According to ML-DFT-r2SCAN, HgSnTeO₆ (P4₂nm, #102) has a mh* of 2.43 m_e.
According to an ML model of a calculation of effective masses (r²SCAN on HSE06's structure, without spin-orbit coupling), CrSb14O24 (P1) has a ⟨mh*⟩ of 26.4 m_e.
According to ML-r²SCAN+rVV10, V₂Ag₅B₃F₃₀ (P1̄, #2) has a mh* of 7.3 m_e.
At the ML-DFT-r2SCAN level, Cs2KIrF6 (Fm-3m) shows a mh* of 25.9 m_e.
According to ML-r²SCAN+rVV10, Cs₆Rb₂Sn₅Br₁₃Cl₅ (P1, #1) has a mh* of 0.286 m_e.
According to ML-DFT-r2SCAN, Ba₂Al₂GeO₃ (Cmc2₁, #36) has a mh* of 0.66 m_e.
According to ML-r²SCAN+rVV10, C₁₄H₁₇N₅OS₂Zn (P1̄, #2) has a mh* of 8.5 m_e.
At the ML-DFT-r2SCAN level, olivine-type LiScSiO₄ shows a mh* of 2.98 m_e.
At the ML-r²SCAN+U+rVV10 level, CoPO4 (C2/m) shows a mh* of 4.4 m_e.
According to ML-DFT-r2SCAN, NaCaPO₄ (Cmcm, #63) has a mh* of 2.90 m_e.
At the ML-r²SCAN+rVV10 level, TlSrCl₃ (P1, #1) shows a mh* of 3.5 m_e.
At the ML-r²SCAN+rVV10 level, KNaAs₂P₂H₂O₁₂ (C2/c, #15) shows a mh* of 12.4 m_e.
According to ML-r²SCAN+rVV10, Li₂Ca₃Cl₈ (P2₁/c, #14) has a mh* of 6.0 m_e.
According to ML-r²SCAN+rVV10, K2LiInBi2 (Ibam) has a mh* of 0.52 m_e.
According to ML-DFT-r2SCAN, PtV₂O₇ (P1̄, #2) has a mh* of 2.60 m_e.
According to ML-DFT-r2SCAN, Li₃CuO₂F₂ (Cmmm, #65) has a mh* of 2.24 m_e.
According to ML-r²SCAN+rVV10, K₄Ag₄Te₃OsBr₂₄ (P2₁, #4) has a mh* of 4.5 m_e.
According to ML-r²SCAN+U, Y2MgTi16MnO37 (C2/m) has a mh* of 34 m_e.
At the ML-DFT-r2SCAN level, K₃Ca₂OsO₆ (Ama2, #40) shows a mh* of 12.3 m_e.
At the ML-r²SCAN+rVV10 level, NiSnP₂S₆ (R3, #146) shows a mh* of 1.93 m_e.
According to ML-DFT-r2SCAN, defect chalcopyrite HgAl₂S₄ has a mh* of 2.18 m_e.
According to ML-DFT-r2SCAN, TiSn₂O₆ (P4₂/mnm, #136) has a mh* of 1.64 m_e.
According to ML-DFT-r2SCAN, BaPtV₂O₈ (P3̄, #147) has a mh* of 3.5 m_e.
At the ML-r²SCAN+U level, K₆Na₄VW₂F₁₈ (P1, #1) shows a mh* of 34 m_e.